compound, symmetry, case, functional, remark, result
AgAs₂PdO₆, R3, -, ML-DFT-r2SCAN, -, predicted band gap 0.29 eV
Fd-3m YIr2(100) on P-3m1 Ge2Sb2Te5(0001), -, -, ML-r2SCAN+rVV10, this method failed a lab check, work of separation 2.14 J/m²
hexagonal MoS₂(0001)/cubic GaN(110) stack, -, -, ML-r2SCAN+rVV10, this method failed a lab check, work of separation 0.41 J/m²
"HfS₂(0001) on Si(100), coincidence cell 4", -, -, ML-r2SCAN+rVV10 with HSE06 band edges, -, valence offset (film less substrate) -0.79 eV
TlPbLaCl₆, P3̄1c, -, ML-r2SCAN+rVV10, -, hole mass 1.60 m_e
LaCu₂(101̄0)/Gd₃BiO₃(100), -, -, ML-r2SCAN+rVV10 with HSE06 band edges, this method failed a lab check; 4f levels left out, electron barrier 0.89 eV
La₆Er₃Sn₆O₁₃, P3̄m1, -, ML-r2SCAN+rVV10, -, shear modulus 42.4 GPa
Ga₄GeS₄, Pa3̄, (201) surface plane, ML-DFT-r2SCAN, -, surface energy 0.72 J/m²
YSb(100)/SrTiO₃(100) stack, -, -, ML-r2SCAN+rVV10, this method failed a lab check, work of separation 1.09 J/m²
Ba₂Bi₂O₅, P2₁/c, Pb atom occupying a Bi lattice site (Pb(Bi)), ML-DFT-HSE06, further charges may be stable, transition level above valence band (0/-1) 0.74 eV
Bi(0001) bonded to NaF(110) (rock salt structure), -, -, ML-r2SCAN+rVV10 with HSE06 band edges, -, electron barrier 4.17 eV
RbAu(N₃)₄, P2₁, -, ML-DFT-r2SCAN, -, mean lattice thermal conductivity with one isotope of each element at 300 K by the Boltzmann equation in r2SCAN 0.70 W/(m K)
PbO(100)/ZrAl₃(001) stack, -, -, ML-r2SCAN+rVV10, this method failed a lab check, work of separation 0.69 J/m²
Ca₃Cd₁₁, Immm, -, ML-DFT-r2SCAN, -, predicted band gap 0.00 eV
Rb3Sr2TaSe3O3, P1, -, ML-DFT-r2SCAN, -, shear modulus 13.5 GPa
"junction between KNbO₃ and SrₓPb₁₋ₓTiO₃ (x = 0.5), pseudomorphic on LaGaO₃(001)", -, -, an ML model of a dielectric-dependent hybrid+SOC, this method failed a lab check, electron barrier from the first layer into the second 0.69 eV
glassy 40SiO₂·38.8TiO₂·15.8Al₂O₃·5.5Y₂O₃, -, -, ML-r2SCAN+rVV10, a learned potential made the glass, Young's modulus 97 GPa
Sr3MgGeN4, P1, -, ML-DFT-r2SCAN, without LO-TO splitting, highest zone-center phonon frequency 672 cm⁻¹
SrLa₂Zn₆SiGe₃, Pnma, -, ML-DFT-r2SCAN, -, plasma frequency 2.08 eV
glassy 31.5Ta₂O₅·44.3TiO₂·21.5HfO₂·2.7Nb₂O₅, -, -, ML-r2SCAN+rVV10, a learned potential made the glass, formation energy -3.20 eV/atom
AlGaSb₂(001)–Ti₃AlC₂ interface, -, -, ML-DFT-r2SCAN, -, interface energy 0.12 J/m²
Tb₀.₈Dy₀.₂O₁.₅–SiGe interface, -, -, ML-r2SCAN with hybrid band edges, a learned potential made the glass; this method failed a lab check; 4f levels left out, electron barrier 1.86 eV
"Bi₂OS₂(001) on InP(110), coincidence cell 2", -, -, ML-r2SCAN+rVV10 with HSE06 band edges, -, valence offset (film less substrate) -0.28 eV
TiGe, Pnma, -, ML-DFT-r2SCAN, -, resistivity at 300 K 31.0 μΩ cm
crystalline PtRu on amorphous HfSiO4 with 7 O/nm² between them, -, -, ML-DFT-r2SCAN, a learned potential made the glass, unrelaxed work of separation 0.91 J/m²
Y16Zr15SiO56, R-3m, Si vacancy, ML-DFT-HSE06, further charges may be stable, transition level above valence band (0/-1) 1.45 eV
Zr₃Sn₂Se₈, C2/m, Sb atom occupying a Sn lattice site (Sb(Sn)), ML-r2SCAN+rVV10 with HSE06 band edges, further charges may be stable, transition level above valence band (+1/0) 0.87 eV
Si2O(BO3)2, P321, -, ML-DFT-r2SCAN, -, static dielectric constant 3.91
ordered CuIn₀.₅Al₀.₅Te₂, I4̄, Cr atom occupying an In lattice site (Cr(In)), ML-r2SCAN+rVV10 with HSE06 band edges, further charges may be stable, transition level above valence band (0/-1) 0.67 eV
PaCuTe, Pnma, -, ML-DFT-HSE06, -, predicted band gap 0.00 eV
"K₂PtCl₆(100) on Ge₂Sb₂Te₅(0001), coincidence cell 2", -, -, ML-r2SCAN+rVV10 with HSE06 band edges, -, valence offset (film less substrate) -2.07 eV
CsDySe₂, R3̄m, -, ML-DFT-HSE06, -, electronic permittivity 4.96